At the ML-r²SCAN with HSE06 band edges level, ZnS(001) with a CoSn2 overlayer (remark: this method failed a lab check) shows an Ec − EF at the interface of 1.51 eV.
According to ML-r²SCANh, Ba2Sr3In8Ga12O35 in Cm has an ε∞ of 3.52.
At the ML-DFT-r2SCAN level, the crystalline MoNbN2/amorphous Al2O3 interface (remark: a learned potential made the glass; this method failed a lab check) shows an effective work function of 3.57 eV.
According to ML-r²SCAN+D4, CuGeAsS in Pmm2 has a bulk modulus K of 78 GPa.
According to ML-DFT-r2SCAN, the AuSb/amorphous HfO2 interface (remark: a learned potential made the glass; this method failed a lab check) has an effective work function of 4.57 eV.
According to ML-DFT-r2SCAN, MgTiO3 in P-1 has a bulk modulus K of 99 GPa.
At the ML-r²SCAN with HSE06 band edges level, diamond(110) with a NbCrN overlayer (remark: this method failed a lab check) shows an Ec − EF at the interface of 4.28 eV.
At the ML-r²SCAN+D3 level, a-Sb54As30Si12Ge4 (remark: a learned potential made the glass) shows a formation energy per atom of 0.02 eV atom⁻¹.
According to ML-r²SCAN with hybrid band edges, amorphous Al0.9Lu0.1O1.5 deposited on GaN (remark: a learned potential made the glass; this method failed a lab check) has a conduction-band offset ΔEc (Al0.9Lu0.1O1.5 minus GaN) of 2.45 eV.
According to ML-DFT-PBEsol, PbCu8As4 in P-3m1 has an electron-phonon resistivity at 300 K of 33.2 uOhm cm.
At the ML-DFT-r2SCAN level, c-BN(110) with a VNi3 overlayer shows an interfacial energy of 3.75 J m⁻².
At the ML-DFT-HSE06 level, the oxygen self-interstitial (O_i) in Sc2MoO6 in Pbca, No. 61 (remark: further charges may be stable) shows a (0/1−) level relative to the valence band maximum of 2.50 eV.
According to ML-DFT-r2SCAN, Zn2O3 in R-3c, No. 167 has a bulk modulus K of 171 GPa.
At the ML model of the study of adsorption in HSE06+D4 (starting from r²SCAN's structures) level, the (10-1) surface of Tl6Si3MoS7 in P-1 shows a ΔE_ads(CO) at the HSE06-D4 level of -0.40 eV.
At the ML-DFT-r2SCAN level, a (110)-oriented VRuRhHg surface in F-43m, No. 216 shows a γ_surf of 1.57 J m⁻².
At the ML-DFT-r2SCAN level, potassium tetratitanate in P6_3/m, No. 176 shows an estimated energy band gap of 3.56 eV.
According to ML-r²SCAN+rVV10, MgTiGa2Cl6 in C2/m, No. 12 has a modulus of rigidity (G) of 9.5 GPa.
At the ML-DFT-r2SCAN level, the AuCu/amorphous HfSiO4 interface (remark: a learned potential made the glass) shows an unrelaxed Wad of 0.46 J m⁻².
At the ML-PBE0 level, YbReO5 in C222_1, No. 20 shows an ε∞ of 3.24.
According to ML-DFT-r2SCAN, Ba2Cu2CaTi5O15 in Pm, No. 6 has a r2SCAN high-frequency relative permittivity of 5.94.
At the ML-DFT-r2SCAN level, a neutral zirconium-site vacancy (V_Zr) in Mg3Zr2Sb3C in R-3m, No. 166 (Zr-rich) shows an energy of formation of 3.48 eV.
According to ML-DFT-PBEsol, Nb3Al5 in I4/mmm, No. 139 has an electron-phonon resistivity at 300 K of 20.0 uOhm cm.
According to ML-r²SCAN+rVV10, C4H3KN2O2S in P2/c, No. 13 has an electron band mass of 5.4 m_0.
At the ML-r²SCAN+rVV10 level, Li2S(110) [Fm-3m]/InGaAs2(112) [P-4m2] [zincblende (110)] (remark: this method failed a lab check) shows a work of separation per unit area of 1.03 J m⁻².